These calculated values have been blurred a little, so none is exact

Task: estimate the approximate HSE06 result for the nearest-neighbour pair of an interstitial O atom and one O atom in an interstitial position in β-Si3N4 (remark: O_i–O_i can rearrange into a lower defect).
Answer: binding energy in the neutral charge state 1.36 eV

Q: What does approximate HSE06 give for a complex of P substituting for Si and F substituting for O at nearest-neighbour separation in hafnon, HfSiO4?
A: The pair binding energy for a Fermi level at mid-gap is -1.25 eV.

Q: What does approximate HSE06 give for a copper atom at an interstitial site beside sulfur at an oxygen site in monoclinic HfO2 (space group P21/c) (remark: a level of S_O–Cu_i may be missing)?
A: The binding energy (positive if they attract) (S_O(0) + Cu_i(+1) → S_O–Cu_i(+1)) is 1.3 eV.

Task: estimate the approximate HSE06 result for a single Li interstitial immediately neighbouring one In atom in place of a host Ga atom in β-Ga2O3.
Answer: binding energy evaluated at the host's own trapped hole's level -0.19 eV

Task: estimate the approximate HSE06 result for a nearest-neighbor pair of a nitrogen atom occupying an oxygen site and copper substituting for zinc in wurtzite ZnO (space group P63mc).
Answer: complex binding energy for total charge +2 1.79 eV

Q: What does approximate HSE06 give for C on O's site next to Ga on Hf's site in HfZrO4 (space group Pc) (an ordered alloy)?
A: The E_B (neutral) is 4.46 eV.

Q: What does approximate HSE06 give for the Bi-on-Si substitution with a single Ge atom replacing Si as its nearest neighbour in silicon?
A: The charge-neutral pair binding energy is 0.35 eV.

Task: estimate the approximate HSE06 result for the 1NN complex of the Mg_Zr substitutional defect with a single Sr atom replacing Zr in monoclinic ZrO2.
Answer: stabilization energy of the pair in Mg_Zr(-2) + Sr_Zr(-2) → Mg_Zr–Sr_Zr(-4) -0.72 eV

Q: What does approximate HSE06 give for a single Si atom replacing La immediately neighbouring Zr substituting for La in hexagonal La2O3 (space group P-3m1) (remark: the host may rearrange around Si_La–Zr_La(+3))?
A: The complex binding energy, Si_La(+1) + Zr_La(+1) + h⁺ → Si_La–Zr_La(+3) is 0.65 eV.

Task: estimate the approximate HSE06 result for a complex of a vacant oxygen site and a H_i interstitial in θ-Al2O3.
Answer: binding energy for all-neutral constituents 2.06 eV

Q: What does approximate HSE06 give for B in place of one Mg atom paired with Sc on the Mg site in MgO (space group Fm-3m)?
A: The energy gain upon B_Mg(0) + Sc_Mg(+1) → B_Mg–Sc_Mg(+1) is 0.54 eV.

Q: What does approximate HSE06 give for Sc on Ti's site next to a vacancy of O in tetragonal SrTiO3 (remark: sensitive to the host's soft mode; the perfect host can distort, which the reference lacks)?
A: The binding energy with the Fermi level at the conduction band's bottom is -0.38 eV.

Q: What does approximate HSE06 give for a nearest-neighbor pair of Mg on the Si site and Mg in place of one Si atom in 4H-SiC (space group P63mc) (remark: Mg_Si–Mg_Si can rearrange into a lower defect)?
A: The charge-neutral pair binding energy is 0.59 eV.

Task: estimate the approximate HSE06 result for the O_P-V_In pair in zinc-blende InP (remark: O_P–v_In can rearrange into a lower defect; v_In can rearrange into a lower defect).
Answer: binding energy for O_P(+1) + v_In(-3) → O_P–v_In(-2) 1.76 eV

Task: estimate the approximate HSE06 result for substitutional Ge on the Al site next to S at a site normally held by N in wurtzite AlN (space group P63mc).
Answer: pair binding energy (Ge_Al(-1) + S_N(+1) → Ge_Al–S_N(0)) 0.64 eV

Q: What does approximate HSE06 give for Hf on Ge's site next to P on Ge's site in quartz-type GeO2?
A: The pair binding energy for a Fermi level at the host's own trapped hole's level is -0.11 eV.

Task: estimate the approximate HSE06 result for N at a S site paired with Re replacing a Mo atom in 2H-MoS2 (remark: the donor level of Re_Mo is probably too deep).
Answer: binding energy (positive if they attract) (N_S(-1) + Re_Mo(+1) → N_S–Re_Mo(0)) 0.65 eV

Q: What does approximate HSE06 give for a nearest-neighbor pair of a Ge_Ga substitution and a B atom occupying a Ga site in wurtzite GaN?
A: The binding energy, neutral complex from neutral partners is -0.35 eV.

Task: estimate the approximate HSE06 result for the Al_Zn-In_Zn complex in zinc-blende ZnSe.
Answer: association energy for Al_Zn(+1) + In_Zn(+1) → Al_Zn–In_Zn(+2) 0.01 eV

Q: What does approximate HSE06 give for a C_As substitution next to substitutional Ga on the As sublattice in zinc-blende GaAs (space group F-43m)?
A: The binding energy for E_F pinned at mid-gap is 0.09 eV.

Task: estimate the approximate HSE06 result for Zn substituting for In next to a vacancy on the O site in bixbyite In2O3.
Answer: binding energy (positive if they attract) (between neutral defects) 3.4 eV

Task: estimate the approximate HSE06 result for substitutional S on the O site directly beside one Hf atom in place of a host Si atom in α-quartz SiO2.
Answer: binding energy for all-neutral constituents 0.1 eV

Task: estimate the approximate HSE06 result for the Mg_C-Mg_C complex in diamond (remark: Mg_C–Mg_C(+2) is lower with its parts further apart; Mg_C–Mg_C(+2) may not be converged; a lower state of Mg_C–Mg_C(+2) may be missing).
Answer: binding energy (positive if they attract) (Mg_C(+1) + Mg_C(+1) → Mg_C–Mg_C(+2)) 2.93 eV

Task: estimate the approximate HSE06 result for the Si_Ga-Zn_Ga pair in crystalline InGaZnO4, with Ga and Zn ordered in rows.
Answer: binding energy for Si_Ga(+1) + Zn_Ga(0) → Si_Ga–Zn_Ga(+1) 0.35 eV